In₀.₀₆₂₅Al₀.₉₃₇₅As₀.₀₆₂₅P₀.₉₃₇₅/Ga₀.₁₈₇₅Al₀.₈₁₂₅As heterojunction on a (001) AlAs₀.₆₈₇₅P₀.₃₁₂₅ substrate by ML-HSE06 + SOC (remark: this method failed a lab check) → conduction band offset ΔEc (positive if lower in In₀.₀₆₂₅Al₀.₉₃₇₅As₀.₀₆₂₅P₀.₉₃₇₅) 0.39 eV